Machine-learning estimates (not simulated directly):

Task: estimate the ML-HSE06 with spin–orbit coupling result for In0.125Ga0.875As/AlAs0.625Sb0.375 grown on InP(001) (remark: this method failed a lab check).
Answer: band offset VBM(In0.125Ga0.875As) − VBM(AlAs0.625Sb0.375) 0.23 eV

Task: estimate the ML-HSE06 with spin–orbit coupling result for GaAs0.0625Sb0.9375/GaAs grown on Hg0.375Mg0.625S(110) (remark: this method failed a lab check).
Answer: band offset VBM(GaAs0.0625Sb0.9375) − VBM(GaAs) 0.89 eV

Task: estimate the ML-HSE06 with spin–orbit coupling result for In0.625Al0.0625Ga0.3125As/AlAs0.5Sb0.5 on AlAs0.875P0.125(001) (remark: this method failed a lab check).
Answer: band offset VBM(In0.625Al0.0625Ga0.3125As) − VBM(AlAs0.5Sb0.5) -0.04 eV

Task: estimate the ML-HSE06 with spin–orbit coupling result for Zn0.3125Cd0.6875Se/Zn0.4375Cd0.1875Mg0.375Se grown on InP(001) (remark: this method failed a lab check).
Answer: band offset VBM(Zn0.3125Cd0.6875Se) − VBM(Zn0.4375Cd0.1875Mg0.375Se) 0.31 eV

Q: What does ML-HSE06 with spin–orbit coupling give for GaAs0.3125P0.6875/In0.75Al0.25P on GaAs(001) (remark: this method failed a lab check)?
A: The band offset VBM(GaAs0.3125P0.6875) − VBM(In0.75Al0.25P) is 0.32 eV.

Task: estimate the ML-HSE06 with spin–orbit coupling result for Hg0.5Mg0.5Se/GaSb grown on GaSb(001) (remark: this method failed a lab check).
Answer: band offset VBM(Hg0.5Mg0.5Se) − VBM(GaSb) -1.36 eV

Q: What does ML-HSE06 with spin–orbit coupling give for In0.1875Al0.6875Ga0.125N/In0.1875Al0.8125N grown on GaN(0001) (remark: this method failed a lab check)?
A: The band offset VBM(In0.1875Al0.6875Ga0.125N) − VBM(In0.1875Al0.8125N) is 0.02 eV.

Task: estimate the ML-HSE06 with spin–orbit coupling result for In0.5625Al0.4375P/GaAs on Si0.375Ge0.625(001) (remark: this method failed a lab check).
Answer: band offset VBM(In0.5625Al0.4375P) − VBM(GaAs) -0.68 eV

Task: estimate the ML-HSE06 with spin–orbit coupling result for In0.125Al0.875N/GaN grown on AlN(10−10) (remark: this method failed a lab check).
Answer: band offset VBM(In0.125Al0.875N) − VBM(GaN) -0.55 eV

Q: What does ML-HSE06 with spin–orbit coupling give for Al0.4375Ga0.5625As/Al0.1875Ga0.8125As0.5P0.5 grown on GaAs0.75P0.25(001) (remark: this method failed a lab check)?
A: The band offset VBM(Al0.4375Ga0.5625As) − VBM(Al0.1875Ga0.8125As0.5P0.5) is 0.11 eV.

Q: What does ML-HSE06 with spin–orbit coupling give for In0.1875Al0.125Ga0.6875As/Hg0.375Zn0.625S0.6875Se0.3125 grown on In0.375Al0.625As(001) (remark: this method failed a lab check)?
A: The band offset VBM(In0.1875Al0.125Ga0.6875As) − VBM(Hg0.375Zn0.625S0.6875Se0.3125) is 0.74 eV.

Task: estimate the ML-HSE06 with spin–orbit coupling result for GaAs0.0625P0.9375/In0.25Ga0.75As0.6875P0.3125 on GaAs(001) (remark: this method failed a lab check).
Answer: band offset VBM(GaAs0.0625P0.9375) − VBM(In0.25Ga0.75As0.6875P0.3125) -0.18 eV

Q: What does ML-HSE06 with spin–orbit coupling give for Si0.03125Ge0.96875/Ge grown on ZnSe(110) (remark: this method failed a lab check)?
A: The band offset VBM(Si0.03125Ge0.96875) − VBM(Ge) is -0.04 eV.

Task: estimate the ML-HSE06 with spin–orbit coupling result for MgSe0.6875Te0.3125/Zn0.375Mg0.625Se0.375Te0.625 grown on AlAs0.25Sb0.75(001) (remark: this method failed a lab check).
Answer: band offset VBM(MgSe0.6875Te0.3125) − VBM(Zn0.375Mg0.625Se0.375Te0.625) -0.48 eV

Q: What does ML-HSE06 with spin–orbit coupling give for GaAs0.1875Sb0.8125/Hg0.5625Mg0.4375S grown on ZnTe(001) (remark: this method failed a lab check)?
A: The band offset VBM(GaAs0.1875Sb0.8125) − VBM(Hg0.5625Mg0.4375S) is 1.52 eV.

Task: estimate the ML-HSE06 with spin–orbit coupling result for AlAs0.875Sb0.125/Al0.125Ga0.875P grown on InP(001) (remark: this method failed a lab check).
Answer: band offset VBM(AlAs0.875Sb0.125) − VBM(Al0.125Ga0.875P) -0.14 eV

Task: estimate the ML-HSE06 with spin–orbit coupling result for In0.25Al0.75N/Mg0.25Cd0.125Zn0.625O grown on GaN(0001) (remark: this method failed a lab check).
Answer: band offset VBM(In0.25Al0.75N) − VBM(Mg0.25Cd0.125Zn0.625O) -0.10 eV

Q: What does ML-HSE06 with spin–orbit coupling give for InAs0.0625P0.9375/Al0.4375Ga0.5625As0.5Sb0.5 on AlAs0.5625Sb0.4375(110) (remark: this method failed a lab check)?
A: The band offset VBM(InAs0.0625P0.9375) − VBM(Al0.4375Ga0.5625As0.5Sb0.5) is -0.58 eV.

Task: estimate the ML-HSE06 with spin–orbit coupling result for Zn0.625Mg0.375Se0.3125Te0.6875/CdSe on CdSe0.5Te0.5(110) (remark: this method failed a lab check).
Answer: band offset VBM(Zn0.625Mg0.375Se0.3125Te0.6875) − VBM(CdSe) 0.37 eV

Task: estimate the ML-HSE06 with spin–orbit coupling result for Zn0.1875Cd0.8125Se/AlAs0.4375Sb0.5625 grown on GaSb(110) (remark: this method failed a lab check).
Answer: band offset VBM(Zn0.1875Cd0.8125Se) − VBM(AlAs0.4375Sb0.5625) -1.04 eV

Task: estimate the ML-HSE06 with spin–orbit coupling result for In0.1875Al0.25Ga0.5625As0.375P0.625/In0.25Al0.75As0.5625Sb0.4375 grown on AlAs0.4375P0.5625(001) (remark: this method failed a lab check).
Answer: band offset VBM(In0.1875Al0.25Ga0.5625As0.375P0.625) − VBM(In0.25Al0.75As0.5625Sb0.4375) -0.84 eV

Task: estimate the ML-HSE06 with spin–orbit coupling result for InSb/In0.1875Al0.8125Sb grown on In0.875Al0.125Sb(001) (remark: this method failed a lab check).
Answer: band offset VBM(InSb) − VBM(In0.1875Al0.8125Sb) 0.21 eV

Q: What does ML-HSE06 with spin–orbit coupling give for Zn0.25Mg0.75S/Zn0.25Cd0.375Mg0.375S grown on Ge(110) (remark: this method failed a lab check)?
A: The band offset VBM(Zn0.25Mg0.75S) − VBM(Zn0.25Cd0.375Mg0.375S) is -0.35 eV.

Q: What does ML-HSE06 with spin–orbit coupling give for AlAs0.125Sb0.875/Zn0.5Mg0.5Se0.4375Te0.5625 grown on InP(001) (remark: this method failed a lab check)?
A: The band offset VBM(AlAs0.125Sb0.875) − VBM(Zn0.5Mg0.5Se0.4375Te0.5625) is 1.09 eV.

Q: What does ML-HSE06 with spin–orbit coupling give for In0.4375Al0.5625As0.5Sb0.5/InSb grown on GaSb(110) (remark: this method failed a lab check)?
A: The band offset VBM(In0.4375Al0.5625As0.5Sb0.5) − VBM(InSb) is -0.87 eV.

Q: What does ML-HSE06 with spin–orbit coupling give for In0.4375Al0.5625P0.1875Sb0.8125/InP grown on GaSb(001) (remark: this method failed a lab check)?
A: The band offset VBM(In0.4375Al0.5625P0.1875Sb0.8125) − VBM(InP) is 0.57 eV.

Task: estimate the ML-HSE06 with spin–orbit coupling result for Al0.625Ga0.375P/In0.1875Al0.3125Ga0.5As grown on GaP(110) (remark: this method failed a lab check).
Answer: band offset VBM(Al0.625Ga0.375P) − VBM(In0.1875Al0.3125Ga0.5As) -1.05 eV

Task: estimate the ML-HSE06 with spin–orbit coupling result for GaAs/In0.625Al0.1875Ga0.1875As on In0.625Al0.375As(001) (remark: this method failed a lab check).
Answer: band offset VBM(GaAs) − VBM(In0.625Al0.1875Ga0.1875As) 0.30 eV

Q: What does ML-HSE06 with spin–orbit coupling give for GaAs0.0625Sb0.9375/In0.6875Al0.3125As grown on AlAs(001) (remark: this method failed a lab check)?
A: The band offset VBM(GaAs0.0625Sb0.9375) − VBM(In0.6875Al0.3125As) is 1.01 eV.

Q: What does ML-HSE06 with spin–orbit coupling give for In0.625Ga0.375P/Al0.75Ga0.25As0.0625P0.9375 grown on GaAs(001) (remark: this method failed a lab check)?
A: The band offset VBM(In0.625Ga0.375P) − VBM(Al0.75Ga0.25As0.0625P0.9375) is 0.28 eV.

Q: What does ML-HSE06 with spin–orbit coupling give for InSb/Al0.625Ga0.375As0.5625Sb0.4375 grown on InAs(001) (remark: this method failed a lab check)?
A: The band offset VBM(InSb) − VBM(Al0.625Ga0.375As0.5625Sb0.4375) is 0.73 eV.

Task: estimate the ML-HSE06 with spin–orbit coupling result for Si0.34375Ge0.65625/In0.625Al0.25Ga0.125As0.5P0.5 grown on AlSb(110) (remark: this method failed a lab check).
Answer: band offset VBM(Si0.34375Ge0.65625) − VBM(In0.625Al0.25Ga0.125As0.5P0.5) 0.66 eV